Wherever a method is named below, the value is a machine-learned estimate of what it would give, not a calculation or measurement. Some random noise has been added.

The ML-predicted r2SCAN meta-GGA functional places the segregation energy per dopant atom for a single zinc interstitial at the boundary between Si(110) and a film of Ti (remark: an idealized interface) at -2.4 eV.
Based on ML-predicted r2SCAN+rVV10, the impurity-modified work of separation for HfO2(001) (baddeleyite structure) coated with Pt(111), with carbon at 13.3 atoms per nm² at the boundary (remark: this method failed a lab check: a work of adhesion's change between two substrates) is estimated at 1.2 J/m².
With exchange and correlation described by ML-predicted HSE06 hybrid DFT, the association energy (positive = bound) for neutral pair from neutral constituents for Si on In's site next to interstitial C in CuAu-I ordered InGaAs2 (P-4m2, an ordered alloy) is 0.90 eV.
ML-predicted HSE06 hybrid DFT puts the binding energy (energy released on pairing) for neutral defects for the antimony–hafnium complex (Sb_Ce–Hf_i) in ceria (CeO2) (Fm-3m) at 2.0 eV.
The interfacial dopant segregation energy for an extra ruthenium atom between lattice sites at the junction of ZrGe (FeB type) and Si(111) (remark: an idealized interface), according to ML-predicted r2SCAN meta-GGA, is -2.0 eV.
The entry for an extra zinc atom between lattice sites where a-Ga0.9Al0.1O1.5 meets Si(001) (remark: an idealized interface; a learned potential made the glass) records the ML-predicted r2SCAN meta-GGA bulk-to-interface transfer energy (dopant energy at the best interface site minus that in the semiconductor) as about -1.5 eV.
Estimated total association energy (energy released when the vacancy and all dopants come together, all species neutral) for a complex of one vacancy and one Ge and three In on adjoining lattice sites in diamond cubic Si (Fd-3m) (ML-predicted HSE06 hybrid DFT): 5.19 eV.
In this work, the separation energy per unit area (after relaxation, impurity kept on the side that minimizes the energy) for Mo-ended SrMoO3(001) (cubic perovskite type) coated with In(101), with carbon at an areal density of 7.6 nm^-2 at the boundary (remark: not checked against measurements) at the ML-predicted r2SCAN meta-GGA level is about 0.6 J/m².
The predicted relaxed adhesion energy (work per area to split the interface, minimized over which surface keeps the impurity) for Pd(001) deposited over aluminum impurities at 5.5e14 cm⁻² on MoO2(-101) (tugarinovite type) (remark: not checked against measurements), using ML-predicted r2SCAN meta-GGA, is about 1.2 J/m².
ML-predicted HSE06 hybrid DFT puts the E_bind (neutral pair from neutral constituents, positive if bound) for Cr on B's site next to F on N's site in h-BN (P63/mmc) at 3.7 eV.
The entry for an interface between Sr and Si(001) containing the Mo_i defect (remark: an idealized interface) records the ML-predicted r2SCAN meta-GGA best-site segregation energy as -1.3 eV.
The predicted bulk-to-interface segregation energy for W on Si(111) with an extra fluorine atom between lattice sites at the interface (remark: an idealized interface), using ML-predicted r2SCAN meta-GGA, is -0.9 eV.
The interfacial work of separation obtained with ML-predicted r2SCAN meta-GGA for the Au(111)/Co-ended CoSi(111) (FeSi type) interface with a sheet density of 3.0e14 oxygen atoms per cm² (remark: not checked against measurements) is 1.41 J/m².
Note on the Zr–Bi complex (Zr_i–Bi_Si) in zinc blende Si0.5Ge0.5 (alloy in an ordered configuration): binding energy E_b for neutral defects (positive means attraction) with ML-predicted HSE06 hybrid DFT is about 0.2 eV.
ML-predicted HSE06 hybrid DFT total binding energy for a cluster of one Se and three Bi substituted next to a vacancy in diamond cubic Si (Fd-3m) (remark: all defects neutral): 8.1 eV.
The value we adopt for the ML-predicted r2SCAN meta-GGA impurity-modified work of separation of Cd(0001) on Ti2N(110) (anti-rutile type) with hydrogen at a dose of 1.2e15 cm^-2 where the two meet (remark: not checked against measurements) is 0.6 J/m².
If you need the complex binding energy (neutral pair from neutral constituents, positive means attraction) for the (As_O + Zn_Si) complex in sinoite (Si2N2O), ML-predicted HSE06 hybrid DFT gives 2.6 eV.
The table lists the ML-predicted r2SCAN meta-GGA work of adhesion (energy per area to part the interface into relaxed surfaces, leaving the impurity where the energy is lower) for an interface holding chlorine at 10.4 atoms per nm² between Pd(001) and VB(101) (CrB type) (remark: not checked against measurements) as 0.5 J/m².
